# Properties predicted by machine learning for real and hypothetical materials

[ML-DFT-r2SCAN] non-crystalline zirconium aluminum germanium oxide (Zr₀.₅₅Al₀.₃₆Ge₀.₀₉O₁.₈₂) (remark: a learned potential made the glass): DC dielectric constant = 16.7